* Ca4P4O11S [P1]: ML-r2SCAN meta-GGA r2SCAN high-frequency relative permittivity 3.01
* Na5WSbSe8 [Fdd2]: ML-r2SCAN+rVV10 elastic shear modulus 7.7 GPa